Machine-learning estimates, not calculations

| Crystal | Theory | Remark | Work of separation [J/m^2] |
|---|---|---|---|
| K2PtS2(011) [Immm] covered by CaAg(001) [Cmcm] | ML-predicted r2SCAN+rVV10 | this method failed a lab check: work of separation | 0.6 |
| Sn(101) [I41/amd] covered by Pd2Ge(10-10) [P-62m] | ML-predicted r2SCAN+rVV10 | - | 2.1 |
| Nb4O5(201) [P42/nmc] covered by Ag(111) [Fm-3m] | ML-predicted r2SCAN+rVV10 | - | 1.3 |
| I-42d CuGaS2(110) on I-42m Cu2HgGeS4(110) | ML-predicted r2SCAN+rVV10 | - | 1 |